Ni2Os2O7, ML-estimated Debye temperature: 462 kelvins (RT)

As2MgO7Sr, ML-estimated Debye temperature: 411 kelvins (RT)

Ca2MnAl0.8Ga0.2O5, ML-estimated Debye temperature: 615 kelvins (RT)

Ar0.96Br0.04, ML-estimated Debye temperature: 117 kelvins (RT)